| compound | symmetry | system | theory | remark | result |
|---|---|---|---|---|---|
| Sc3Nb2InB8Sb | P3m1, no. 156 | - | ML-DFT (r2SCAN) | - | bulk modulus K 152 GPa |
| rubidium cadmium indium bromide RbCd2InBr6 | C2/c, no. 15 | - | ML-r2SCAN+rVV10 | without LO-TO splitting | top zone-centre optical mode 199 1/cm |
| amorphous Sb7Se78Si15 | - | - | ML-r2SCAN with HSE06's shift | a learned potential made the glass; this method failed a lab check | predicted Tauc band gap 1.6 eV |
| nickel boride Ni16B3 | Pmna, no. 53 | - | ML-r2SCAN, quasi-harmonic to first order | - | mean linear thermal expansion coefficient at 300 K from r2SCAN 11 ppm/K |
| amorphous As14Sb15Se71 | - | - | ML-hybrid DFT (HSE06) | a learned potential made the glass | predicted gap without tail states 1.7 eV |
| palladium nickel germanide PdNiGe4 | P4/mmm, no. 123 | Pd_Ni + Ni_Pd antisite pair, charge: 0 | ML-DFT (r2SCAN) | - | total energy change on exchanging the positions of two nearby atoms 0.2 eV |
| PtV electrode on amorphous Al2O3 | - | - | ML-DFT (r2SCAN) | a learned potential made the glass | unrelaxed work of separation 2.1 J/m2 |
| lanthanum yttrium niobium oxide La3Y18Nb3O41 | Pnma, no. 62 | - | ML-DFT (r2SCAN) | - | average linear thermal expansion coefficient at 300 K 8 ppm/K |
| ScAl3O6 | R-3 | Al and Sc on each other's sites, charge: 0 | ML-DFT (r2SCAN) | - | total energy change on exchanging the positions of two nearby atoms 0.2 eV |
| CaPt5 | P6/mmm | - | ML-PBEsol + SOC | - | bulk resistivity at room temperature 20 uOhm cm |
| Y-Pt-Zn compound YPtZn2 | Pmmn, no. 59 | (001) surface plane | ML-DFT (r2SCAN) | - | vacuum work function 3.7 eV |
| VTe2/single-layer MoSe2 contact | - | - | ML-r2SCAN+rVV10 | - | unrelaxed work of separation W_sep 0.3 J/m2 |
| magnesium calcium oxide Mg4CaO5 | C2/m, no. 12 | (101) surface plane | an ML model of the study of adsorption in HSE06+D4 (starting from r2SCAN's structures) | - | hydrogen adsorption energy E_ads at the HSE06-D4 level 1.4 eV |
| Mn27Cd8SiTe36(100) slab | P-4m2, no. 115 | - | ML-DFT (r2SCAN) | - | surface energy γ 0.4 J/m2 |
| amorphous S46Sb24Te30 | - | - | ML-r2SCAN+D3 | a learned potential made the glass | formation energy per atom 0.0 eV atom⁻¹ |
| Ta-Fe compound Ta2Fe | P-3m1, no. 164 | (01-13) surface plane | an ML model of the study of adsorption in HSE06+D4 (starting from r2SCAN+rVV10's structures) | - | oxygen adsorption energy E_ads at the HSE06-D4 level -2.8 eV |
| V5B9Au3 | Amm2, no. 38 | - | ML-DFT (r2SCAN) | - | bulk resistivity at room temperature 32 uOhm cm |
| K3Sb7O9S3 | P6_3, no. 173 | - | ML-DFT (r2SCAN) | - | electronic contribution to the dielectric constant from r2SCAN 4.5 |
| mercury beryllium selenide HgBeSe2 | C2/c, no. 15 | F_Se defect, in the growth that favours it most | ML-r2SCAN+rVV10 with HSE06 band edges | further charges may be stable | E_form (EF at midgap) 1.5 eV |
| BaSrScMoO5N(010) slab | Imm2, no. 44 | - | ML-DFT (r2SCAN) | - | surface energy γ 1.1 J/m2 |
| NiTe2/single-layer MoSe2 contact | - | - | ML-r2SCAN+rVV10 with HSE06 band edges | this method failed a lab check | n-type barrier height 0.8 eV |
| hafnium tantalum titanium selenide Hf4Ta7TiSe24 | P6_3/mmc, no. 194 | neutral V_Ta defect, Ta-rich | ML-r2SCAN+rVV10 | - | E_f 4.1 eV |
| tetragonal KN3(112) with a MgCu2-type ZrW2(110) overlayer | - | - | ML-r2SCAN+rVV10 with HSE06 band edges | this method failed a lab check | n-type barrier height 2.0 eV |
| CoPtIrO6 | P-31c | - | ML-r2SCAN+U | - | shear modulus 64 GPa |